Surrogate-model predictions

Crystal & Symmetry & Case & Functional & Migration barrier [eV] \\
\hline
GaAs & No. 216 & vacancy-mediated Fe diffusion on the Ga sublattice, zinc-blende, q = -2 & ML-predicted r2SCAN meta-GGA & 2.06 \\
Ru & No. 194 & vacancy-mediated Ca diffusion on the Ru sublattice, hcp & ML-estimated r2SCAN meta-GGA & 2.49 \\
HfO₂ & No. 14 & migration of the Fe interstitial, monoclinic, q = 0 & surrogate HSE06 hybrid DFT & 2.33 \\
Cu2O & Pn-3m & Ge migration by the interstitial mechanism, cuprite, charge +2 & ML-r2SCAN meta-GGA & 0.61 \\
ZrO₂ & No. 137 & migration of the Fe interstitial, tetragonal, q = +1 & ML-predicted r2SCAN meta-GGA & 1.75 \\
InP & No. 216 & migration of the vanadium interstitial, zinc-blende, q = +2 & ML-predicted r2SCAN meta-GGA & 1.4 \\
AlAs & No. 216 & migration of the Ta interstitial, zinc-blende, q = 0 & ML-predicted r2SCAN meta-GGA & 1.88 \\
Al₂O₃ & No. 12 & migration of the Mo interstitial, θ-phase, q = +3 & ML-r2SCAN meta-GGA & 1.6 \\